Output of a DFT surrogate for possibly hypothetical materials (not first-principles results)

When ordered La3Mg2BiMo0.5W1.5O12 (space group P-1, no. 2) is calculated with ML-HSE06, the electronic contribution to the dielectric constant is 5.21.
When Ca2AlF7 (space group R-3m) is calculated with ML-HSE06, the electronic contribution to the dielectric constant is 2.02.
We ran ML-r2SCAN on Fr2Cs3Rb4Cr3H18 (space group P-1) and found that its electronic contribution to the dielectric constant is 2.97.
We ran ML-r2SCAN on SrAl15InC8S10 (space group Pna21) and found that its electronic contribution to the dielectric constant is 6.00.
We ran ML-r2SCAN on Ta4S9Br8 (space group P-3m1, no. 164) and found that its r2SCAN-calculated ε_inf is 4.93.
When CaNb4O11 (space group P6322) is calculated with ML-r2SCAN, the electronic contribution to the dielectric constant is 5.64.
When CdAgSbF9 (space group P1, no. 1) is calculated with ML-HSE06, the electronic contribution to the dielectric constant is 2.39.
When Ag24CAs7HS31 (space group Cm, no. 8) is calculated with ML-r2SCAN, the r2SCAN-calculated ε_inf is 7.66.
We ran ML-r2SCAN on Rb2CuP (space group Pnma, no. 62) and found that its r2SCAN-calculated ε_inf is 5.53.
When ordered Ba0.5Ca0.5SiP2 (space group I-4, no. 82) is calculated with ML-HSE06, the electronic contribution to the dielectric constant is 8.4.
We ran ML-r2SCAN on Na2LaInSe4 (space group P2/m, no. 10) and found that its r2SCAN-calculated ε_inf is 6.29.
When ordered Mg0.25Zn0.75AlBO4 (space group Pm, no. 6) is calculated with ML-HSE06, the electronic contribution to the dielectric constant is 3.02.
When YCo2ScO6 (space group P31m, no. 157) is calculated with ML-HSE06, the electronic contribution to the dielectric constant is 5.18.
We ran ML-HSE06, on the structure from r2SCAN on Hf2Ta3V3O16 (space group R3m, no. 160) and found that its electronic contribution to the dielectric constant is 4.61.
We ran ML-HSE06 on NaSbS2 (space group P21/c) and found that its electronic contribution to the dielectric constant is 6.49.
When C12H17NO4 (space group C2/c, no. 15) is calculated with ML-r2SCAN, the electronic contribution to the dielectric constant is 2.60.